Estimates, from a fitted model

# ML-estimated optical refractive index; ML-estimated atomic volume [Å³]; ML-estimated Youngs modulus [GPa]
Zn$_{4}$NaSbO$_{7}$ (P6$_{3}$mc), 1.91, 11.44, 134
Ba(OH)F, 1.61, 14.86, 50
HCa3SbO6, 1.80, 12.30, 137
K3Sr2I3Br4, 1.71, 38.3, 20.7
LaSbO$_{4}$ (C2/c), 1.95, 14.31, 131
Zn$_{3.95}$Be$_{0.05}$Se$_{3}$S, 2.42, 21.8, 80
Ca$_{2}$Rb$_{2}$Te$_{3}$O$_{12}$, 1.79, 14.94, 125
Ti$_{1.2}$Ni$_{0.8}$O$_{3}$, 2.37, 10.33, 216
TlSrAsS$_{4}$, 2.38, 25.9, 33.9
Mg5Be4Sn3As10, 3.66, 20.8, 88
Li$_{3}$SiO$_{4}$F$_{3}$, 1.48, 9.81, 89
Zn$_{2}$TeO$_{3}$ (Pma2), 2.09, 15.32, 72
BaGe$_{2}$S$_{3}$, 2.67, 25.3, 46.0
CdSrP$_{2}$O$_{7}$ (P$\bar{1}$), 1.68, 12.81, 92
HgSr$_{2}$Sb$_{4}$SeS$_{12}$, 2.81, 25.0, 39.0
Zn$_{2}$Dy$_{2}$Rb$_{7}$Br$_{10}$Cl$_{7}$, 1.67, 32.8, 21.1
SnCs$_{2}$F$_{6}$, 1.44, 19.76, 23.5
BeSb, 4.35, 19.03, 125
N$_{2}$Ag$_{8}$Cd$_{2}$S$_{3}$O$_{12}$, 1.99, 14.38, 38.7
HgBa$_{3}$N$_{2}$F$_{2}$, 2.32, 22.1, 57
La$_{2}$K$_{6}$SbCl$_{17}$, 1.62, 29.5, 18.3
Cr$_{2}$Tl$_{3}$Cl$_{9}$, 2.04, 25.7, 26.4
Eu$_{2}$Te$_{10}$Ge$_{3}$O$_{26}$, 2.01, 15.16, 76